Surrogate-model predictions

Crystal, Method, Remark, Interface separation energy [J/m2]
I41/amd ZrSiO4(100) on F-43m BP(110), ML-predicted r2SCAN+rVV10, -, 0.63
rhombohedral MoB2(01-12) on 4H-CdBr2(0001) [4H polytype], ML-predicted r2SCAN+rVV10, this method failed a lab check: work of separation, 0.65
orthorhombic CsCuO(010) on trigonal CaMg2Bi2(10-11), ML-predicted r2SCAN+rVV10, -, 0.47
Fm-3m Ag(110) on P4/mbm V3B2(100), ML-predicted r2SCAN+rVV10, -, 2.82